Neural-network predictions for possibly hypothetical materials (not calculations).

According to ML-r2SCAN meta-GGA, TaTiFe2B5 [I41md] has a cohesive energy of 6.51 eV/atom.